formula	space group	system	functional	remark	result
LiTa<sub>3</sub>Y<sub>4</sub> (010)	Pnnm, orthorhombic	-	ML-r²SCAN	-	WF 2.9 eV
Mg<sub>3</sub>AlSbO<sub>7</sub>	I4mm, tetragonal	-	ML-r2SCAN, quasi-harmonic to first order	-	α<sub>V</sub>/3 at 300 K (r2SCAN) 7 ppm/K
TaRh<sub>2</sub>Ir<sub>6</sub>	P4<sub>2</sub>/mnm, tetragonal	-	ML-r²SCAN	-	predicted band gap 0.0 eV
glassy In–Sn–S (4 at.% In, 4 at.% Sn and 92 at.% S)	-	-	ML-r2SCAN+rVV10	a learned potential made the glass	dens. 2.4 g/cm3
KNbO3/La0.5Y0.5ScO3 on LaGa0.5Sc0.5O3(001)	-	-	an ML model of a dielectric-dependent hybrid + SOC	this method failed a lab check	barrier height for electrons going from KNbO<sub>3</sub> to La<sub>0.5</sub>Y<sub>0.5</sub>ScO<sub>3</sub> 3.3 eV
Cs<sub>2</sub>Zn<sub>5</sub>As<sub>4</sub>	Cmcm, orthorhombic	temperature: 300	ML-r²SCAN	-	isotropic average of the lattice thermal conductivity tensor at 300 K without isotopic disorder (phonon Boltzmann equation, r2SCAN meta-GGA) 1.4 W/(m·K)
SrPd<sub>2</sub>Ge (210)	Pnma, orthorhombic	-	ML-r²SCAN	-	WF 3.4 eV
AlSb(001) with a TaN overlayer	-	-	ML-r2SCAN with HSE06 band edges	this method failed a lab check	electron injection barrier 1.1 eV
LaMgAlS<sub>4</sub>	Amm2, orthorhombic	-	ML-r²SCAN	-	electronic contribution to the dielectric constant from r2SCAN 5.2
Dy3Se2	R-3m	-	ML-r2SCAN+rVV10	-	incompressibility 73 GPa
single-layer GaS contacted by AuIn<sub>2</sub>(111)	-	-	ML-r2SCAN+rVV10 with HSE06 band edges	this method failed a lab check	electron injection barrier 0.6 eV
YbHfCoGe<sub>4</sub>	P4mm, tetragonal	-	ML-r2SCAN, from the Fermi surface	-	mean free-carrier plasma frequency ω<sub>pl</sub> 3.5 eV
Ag(110) on a GeS(001) substrate	-	-	ML-r2SCAN+rVV10	this method failed a lab check	work of separation 0.9 J m-2
In<sub>0.5</sub>Ga<sub>0.5</sub>As<sub>0.9375</sub>P<sub>0.0625</sub>–Al<sub>0.6875</sub>In<sub>0.3125</sub>As heterointerface on a (110) MgS<sub>0.5</sub>Te<sub>0.5</sub> substrate	-	-	ML-HSE06 + SOC	this method failed a lab check	barrier height for holes going from In<sub>0.5</sub>Ga<sub>0.5</sub>As<sub>0.9375</sub>P<sub>0.0625</sub> to In<sub>0.3125</sub>Al<sub>0.6875</sub>As 0.3 eV
PdSn4As2	C2/m	(31-1) surface	ML-r2SCAN+rVV10	-	specific surface energy 0.7 J m-2
Hf<sub>3</sub>SnBi	Cmcm, orthorhombic	-	ML-GGA-PBEsol	-	predicted band gap 0.0 eV
glassy Ge–Si–Sb–Se–S (9 at.% Ge, 13 at.% Si, 24 at.% Sb, 4 at.% Se and 50 at.% S)	-	-	ML-r2SCAN+D3	a learned potential made the glass	formation energy -0.3 eV per atom
Y<sub>6</sub>Mg<sub>2</sub>Te<sub>4</sub>MoRh<sub>3</sub>N<sub>12</sub>	P-6m2, hexagonal	-	ML-r²SCAN	-	predicted band gap 0.0 eV
FeY(BO<sub>3</sub>)<sub>2</sub>	P-1, triclinic	-	ML-r2SCAN+U	-	predicted band gap 2.6 eV
ThPt<sub>5</sub>Si (001)	P4/mmm, tetragonal	-	ML-r²SCAN	-	WF 5.0 eV
amorphous Al51Cu41Bi8 oxide	-	-	ML-r2SCAN+rVV10	a learned potential made the glass	formation energy -2.4 eV per atom
InGaP<sub>2</sub>(001) with a Hf<sub>5</sub>Ge<sub>3</sub> overlayer	-	-	ML-r²SCAN	-	interfacial energy per unit area (γ<sub>int</sub>) -0.1 J m-2
CdO<sub>2</sub>	P-42<sub>1</sub>m, tetragonal	-	ML-HSE	-	predicted band gap 2.8 eV
Bi<sub>3</sub>InS (011)	Pnma, orthorhombic	-	ML-r2SCAN+rVV10	-	WF 4.2 eV
Lu<sub>3</sub>GeN (110)	Pm-3m, cubic	-	ML-r²SCAN	-	WF 3.0 eV
Hg<sub>3</sub>Se<sub>2</sub>Cl<sub>2</sub>	I2<sub>1</sub>3, cubic	300 K	ML-r2SCAN+rVV10	-	phonon thermal conductivity of the isotopically pure crystal 0.7 W/(m·K)
Li<sub>5</sub>(NO<sub>4</sub>)S (001)	P4/nmm, tetragonal	from the bulk band edges	ML-r²SCAN	-	ionization potential 4.7 eV
BiGaO<sub>3</sub>	Cc, monoclinic	-	ML-G0W0 with spin-orbit coupling	-	predicted band gap 4.0 eV
CaS	Pm-3m	(111) surface, from the bulk band edges	ML-HSE	-	ionization potential 4.7 eV
LaPd5 on AlGaN2(000-1)	-	-	ML-r2SCAN with HSE06 band edges	this method failed a lab check	electron injection barrier 3.0 eV
YZr6BiSb	P4/nmm	(001) surface	ML-r²SCAN	-	WF 2.6 eV
monolayer SnS on 1T-TaS2	-	-	ML-r2SCAN+rVV10 with HSE06 band edges	this method failed a lab check	electron injection barrier 1.8 eV